Surrogate-model predictions

Ba on Ga's site next to interstitial Ga in wurtzite GaN was studied in ML-predicted HSE06 (remark: shallow levels aren't counted), where its transition level above valence band (+2/0) equals 2.85 eV.
Within estimated HSE06, a tellurium atom occupying a silicon site next to zinc on the silicon site in 4H-SiC (remark: shallow levels aren't counted) is found to have a transition level above valence band (-1/-2) of 3.05 eV.
Within ML-predicted HSE06, a nearest-neighbor pair of a Sr_La substitution and boron replacing a lanthanum atom in hexagonal La2O3 is found to have a binding energy (positive if they attract) (B_La(+1) + Sr_La(-1) → B_La–Sr_La(0)) of 0.37 eV.
B_Hf bound to a nearest-neighbour Hf vacancy [-5] in polar orthorhombic HfO2 was studied in ML-r2SCAN, where its migration barrier equals 2.18 eV.
Within ML-estimated HSE06, Mn on Zn's site next to P on Te's site in ZnTe (F-43m) (remark: shallow levels aren't counted) is found to have a ε(-1/-2) measured down from the conduction band edge of 0.37 eV.
Interstitially diffusing Ba [+2] in BN (P63/mmc) (hexagonal) was studied in ML-r2SCAN, where its activation energy for migration equals 0.53 eV.
Re(i)(0) in ZrSiO4 (zircon-type) was studied in estimated HSE06, where its migration energy equals 1.07 eV.
Within surrogate HSE06, the nearest-neighbour pair of the Sc_C substitutional defect and a single Re atom replacing C in C (Fd-3m) is found to have a binding energy, neutral complex from neutral partners of 4.77 eV.